Surrogate-model predictions

Task: estimate the estimated HSE06 result for the complex formed by a substitutional As impurity at the O site and a substitutional W impurity at the Hf site in ordered Hf0.5Zr0.5O2 [Pc] (modeled as an ordered alloy).
Answer: binding energy (positive if they attract) (As_O(-1) + W_Hf(-2) → As_O–W_Hf(-3)) 0.71 eV

Q: What does ML-estimated HSE06 give for Ti on Al's site next to interstitial H in wurtzite AlN [P63mc]?
A: The binding energy (positive if they attract) (Ti_Al(0) + H_i(-1) → Ti_Al–H_i(-1)) is 0.64 eV.

Task: estimate the ML-estimated HSE06 result for the complex formed by a substitutional As impurity at the Si site and a C vacancy in 3C-silicon carbide [F-43m].
Answer: binding energy (positive if they attract) (As_Si(+1) + v_C(+1) → As_Si–v_C(+2)) 0.58 eV

Task: estimate the estimated HSE06 result for F on O's site next to interstitial O in alpha-quartz SiO2 [P3221].
Answer: binding energy (positive if they attract) (Fermi level at the conduction band's bottom) 0.29 eV

Task: estimate the surrogate HSE06 result for the complex formed by a substitutional Li impurity at the Ti site and a Sr vacancy in antiferrodistortive strontium titanate.
Answer: binding energy (positive if they attract) (Li_Ti(-1) + v_Sr(0) → Li_Ti–v_Sr(-1)) 0.73 eV

Task: estimate the ML-HSE06 result for the complex formed by a substitutional Ge impurity at the Ga site and a substitutional Hf impurity at the Ga site in gallium phosphide.
Answer: binding energy (positive if they attract) (Ge_Ga(+1) + Hf_Ga(+1) → Ge_Ga–Hf_Ga(+2)) -0.31 eV

Task: estimate the ML-estimated HSE06 result for the complex formed by a substitutional Ti impurity at the Hf site and a substitutional W impurity at the Hf site in ferroelectric orthorhombic hafnium oxide.
Answer: binding energy (positive if they attract) (Ti_Hf(-2) + W_Hf(-6) → Ti_Hf–W_Hf(-8)) -1.3 eV

Q: What does ML-predicted HSE06 give for the complex formed by a substitutional La impurity at the Mg site and a substitutional P impurity at the O site in magnesium oxide?
A: The binding energy (positive if they attract) (between neutral defects) is 4.29 eV.